Estimates, from a fitted model

ML-estimated low-frequency dielectric constant:
Sc4Ga2SnF20 = 8.8
KEr(WO4)2 = 12.3
Immm Cs2O2Pd = 11.5
RbHfAsO5 = 10.6
P21/c GeK2O6S2 = 6.5
TbHfVO6 = 15.7
P42/mnm NbBTiO6 = 47.9
Ba4La3Ga2PO14 = 17.8
ErB3Ni4O10 = 9.5
Ba2HoNbPr0.0036Ce0.0144O6.04 = 39.7
K3Bi6ClO10 = 16.7
Eu2MnNiO6 = 18.9
BaSc2S4 = 16.1
ZrHgO3 = 26.4
Ba2Dy0.95Gd0.05TaCe0.018O6.04 = 35.9
GeC0.25O0.75 = 11.0